To the reader: each result here is what a machine-learned model estimates the named functional would give, not a calculation or measurement. Some random noise has been added.

Note on the vanadium interstitial added to a complex of one vacancy and two Si on adjoining lattice sites in diamond-cubic Ge (No. 227): neutral-interstitial binding energy with surrogate HSE06 is 3.8 eV.
In the case of the (Ru_Ge + Cl_i) complex in Ge, the binding energy (positive if they attract) (between neutral defects) from surrogate HSE06 is 1.1 eV.
For the interstitial detachment energy (cost of moving the added interstitial far from the cluster, all species neutral) of a single Mn interstitial trapped by a vacancy whose nearest neighbours include two Sb in silicon-I, surrogate HSE06 yields 2.5 eV.
As for Pd at an interstitial site held at a vacancy whose nearest neighbours include three Sn in diamond cubic Si (Fd-3m) (remark: all defects neutral), the interstitial trapping energy with surrogate HSE06 comes out at 1.6 eV.
Surrogate HSE06 | a cluster of one Se substituted next to a vacancy in diamond cubic Si (Fd3̄m, #227) after capturing an extra Cr atom between lattice sites | interstitial binding energy (relative to the existing neutral cluster and a distant neutral interstitial, positive if bound) | 2.85 eV
The short answer is that the surrogate HSE06 stepwise interstitial binding energy for a vacant site bordered by three Ga in substitutional positions in germanium after capturing interstitial Pd (remark: all defects neutral) is 3.5 eV.
We report the surrogate HSE06 total binding energy (fully separated minus clustered, neutral charge states throughout) for a vacancy decorated with two Mg and one In on adjacent substitutional sites in diamond-cubic Ge (Fd-3m) as 3.2 eV.
When a S substitutional on Si complexed with a Se substitutional on Si in zinc-blende SiGe (F-43m, cubic, an ordered alloy) is treated with surrogate HSE06, the binding energy (positive if they attract) (between neutral defects) is 1.0 eV.
Method: surrogate HSE06; property: total vacancy-dopant binding energy; structure: a vacancy decorated with two Se and two Bi on adjacent substitutional sites in diamond-cubic Ge (Fd-3m) (remark: all defects neutral); value: 7.8 eV.
What does surrogate HSE06 give for the pair binding energy (isolated defects minus complex) for neutral defects of the (Au$_{Ge}$ + V$_{Ge}$) complex in zincblende SiGe (ordered arrangement of the alloy atoms)? 1.25 eV.
Applied to a vanadium atom occupying a germanium lattice site next to an yttrium atom occupying a silicon lattice site in zinc blende GeSi (an ordered alloy), surrogate HSE06 gives the complex binding energy for neutral defects (> 0 is attractive) as 2.9 eV.
The table lists the surrogate HSE06 binding energy (positive if they attract) (between neutral defects) for the Mn_Ge–Fe_i center in Ge as 2.2 eV.
For the binding energy (positive if they attract) (between neutral defects) for the silver–boron complex (Ag$_{\mathrm{Si}}$–B$_{\mathrm{Si}}$) in zinc-blende Si$_{0.5}$Ge$_{0.5}$ (#216, chemically ordered alloy), the surrogate HSE06 value is 0.6 eV.
